# Neural-network predictions for known or invented materials (not first-principles results)

Calculations on monoclinic Cs2BeO2 (C2/m, No. 12) with ML-r²SCAN+U yield a bulk modulus B0 of 25.5 GPa.

With ML-HSE06 + SOC, we obtain for InAs/Ga0.8125In0.1875Sb, strained to GaAs (001) (remark: this method failed a lab check) a conduction band offset (In0.1875Ga0.8125Sb relative to InAs) of 0.66 eV.

Calculations on orthorhombic MnNi2Ge3 (Cmmm, No. 65) with ML-DFT (r2SCAN) yield a bulk modulus B0 of 119 GPa.

With ML-r²SCAN+rVV10 with HSE06 band edges, we obtain for the cubic TiN(100)/cubic Cu3TaSe4(100) interface (remark: this method failed a lab check) an electron injection barrier of 0.42 eV.

Calculations on SrMoSiO6 (P1) with ML-DFT (r2SCAN) yield a predicted bandgap of 3.16 eV.

Calculations on orthorhombic Na2InPbO3 (Amm2, No. 38) with ML-DFT (PBEsol) yield a bulk resistivity at room temperature of 33.3 μΩ-cm.

With ML-r²SCAN+rVV10, we obtain for the (101) surface of tetragonal Be2GeS4 (I-42m, No. 121) a surface energy of 0.69 J m⁻².

With ML-r²SCAN+rVV10, we obtain for glassy Hf29Sb22Se49 (at.%) (remark: a learned potential made the glass) a mass density ρm of 7.76 g cm⁻³.

With ML-DFT (r2SCAN), we obtain for the (010) surface of orthorhombic strontium fluoride (from the bulk band edges) an E_vac − E_VBM of 8.24 eV.

With ML-DFT (r2SCAN), we obtain for amorphous SiO2/HfO2 with an oxide layer of 75% Ho and 25% In (remark: a learned potential made the glass; this method failed a lab check; the HfO2 is largely crystalline) a ΔVT of -0.281 V.

With ML-hybrid DFT (HSE06), we obtain for the (111) surface of cubic antiperovskite trisodium oxybromide (from the bulk band edges) an E_vac − E_VBM of 5.52 eV.

With ML-DFT (r2SCAN), we obtain for NiPd2Ga8 (P4/m) a modulus of rigidity of 31.3 GPa.

Calculations on InP0.375As0.625/AlSb0.25As0.75, strained to InP (001) with ML-HSE06 + SOC (remark: this method failed a lab check) yield a conduction band offset (AlAs0.75Sb0.25 relative to InAs0.625P0.375) of 0.72 eV.

Calculations on triclinic K2Rb2Zr5O12 (P1, No. 1) with ML-r²SCAN+rVV10 yield a predicted bandgap of 4.19 eV.

With ML-r²SCAN+rVV10 with HSE06 band edges, we obtain for tetragonal Sr4As2O(001)/tetragonal CuInS2(101) a valence band offset (Sr4As2O relative to CuInS2) of 0.48 eV.

With ML-DFT (r2SCAN), we obtain for tetragonal Mg4TeSe2S (P-4m2, No. 115) (remark: without LO-TO splitting) a top zone-centre optical mode of 336 cm^-1.

With ML-DFT (r2SCAN), we obtain for FeNiSb6 (C2/m) a formation enthalpy of -0.08 eV atom⁻¹.

Calculations on the (001) surface of orthorhombic SrMgSiO4 (Pnma, No. 62) with ML-DFT (r2SCAN) yield a surface energy of 1.06 J m⁻².

With ML-r²SCAN+rVV10, we obtain for glassy Si0.9Zr0.1O0.6N0.93 (remark: a learned potential made the glass) a modulus of elasticity in tension of 177 GPa.

With ML-hybrid DFT (HSE06), we obtain for orthorhombic CuAuSc2S4 (Pmc21, No. 26) a predicted bandgap of 2.12 eV.

With ML-DFT (r2SCAN), we obtain for a neutral Ge monovacancy in cubic ZnSc3Rh8Ge4 (Pm-3m, No. 221) (germanium chemical potential at its upper limit) a defect formation energy of 1.30 eV.

With ML-DFT (r2SCAN), we obtain for Al3W2Rh (P4/mmm) a predicted bandgap of 0.00 eV.

With ML-r²SCAN+U, we obtain for NiMn(BO3)2 (R-3) a bulk modulus B0 of 189 GPa.

With ML-r²SCAN+U, we obtain for Sr2ScSnO6 (Cmmm) a predicted bandgap of 0.00 eV.

Calculations on glassy Li60S40 with ML-r²SCAN+rVV10 (remark: a learned potential made the glass) yield a mass density ρm of 2.76 g cm⁻³.

Calculations on amorphous Si61S39 with ML-r²SCAN+rVV10 (remark: a learned potential made the glass) yield a mass density ρm of 2.29 g cm⁻³.

Calculations on the interface between ZrBi and SiGe(110) with ML-DFT (r2SCAN) yield an interface energy of 0.34 J m⁻².

With ML-DFT (r2SCAN), we obtain for Ni2CdSnSe2S2 (P1) (at 300 K) a phonon thermal conductivity of the isotopically pure crystal of 2.20 W m⁻¹ K⁻¹.

With ML-RPBE, we obtain for the (100) surface of SrAg8Cu4 (I4/mmm) a RPBE adsorption energy of H of -0.06 eV.

Calculations on amorphous N72Ti17W7Bi4 oxide with ML-DFT (r2SCAN) (remark: a learned potential made the glass) yield a static dielectric constant ε0 of 10.9.

With ML-DFT (r2SCAN), we obtain for orthorhombic SrCdHf2O6 (Pmc21, No. 26) a me* of 0.45 mₑ.

With ML-RPBE, we obtain for the (10-10) surface of TaMnSi (P-62m) a RPBE adsorption energy of N of -1.94 eV.